# Neural-network predictions for known or invented materials

With ML-r²SCAN+SOC, we obtain for B1 Te1 (R-3m, rhombohedral) a VB spin-splitting coefficient α of 0.000 eV Å.
With ML-r²SCAN+SOC, we obtain for Cl6 Ge1 Na2 (Fm-3m, cubic) a VB spin-splitting coefficient α of 0.000 eV Å.
Calculations on Ag8 Be1 Mg3 Se8 (Pnnm, orthorhombic) with ML-r²SCAN+SOC yield a VB spin-splitting coefficient α of 0.000 eV Å.
With ML-r²SCAN+SOC, we obtain for Au2 Br1 Cs3 I3 Na3 (C2/m, monoclinic) a VB spin-splitting coefficient α of 0.000 eV Å.
Calculations on KCd2LaCl8 (P2/m) with ML-r²SCAN+SOC yield a VB spin-splitting coefficient α of 0.000 eV Å.
Calculations on Cl2 Cs1 H1 O6 S2 (C2/c, monoclinic) with ML-r²SCAN+SOC yield a VB spin-splitting coefficient α of 0.000 eV Å.
With ML-r²SCAN+SOC, we obtain for CuInGeS4 (I-4) a VB spin-splitting coefficient α of 0.074 eV Å.
With ML-r²SCAN+SOC, we obtain for Sr3BeSi8Sn3HgAs16 (P1) a VB spin-splitting coefficient α of 0.243 eV Å.
With ML-r²SCAN+SOC, we obtain for B2 Ca2 K1 Na1 O6 (C2/m, monoclinic) a VB spin-splitting coefficient α of 0.000 eV Å.
With ML-r²SCAN+SOC, we obtain for Ba1 Br6 Pt1 (C222, orthorhombic) a VB spin-splitting coefficient α of 0.137 eV Å.
Calculations on At1 Br2 Cs1 (R-3m, rhombohedral) with ML-r²SCAN+SOC yield a VB spin-splitting coefficient α of 0.000 eV Å.
With ML-r²SCAN+SOC, we obtain for O5 P1 Sc1 Sr1 (C2/c, monoclinic) a VB spin-splitting coefficient α of 0.000 eV Å.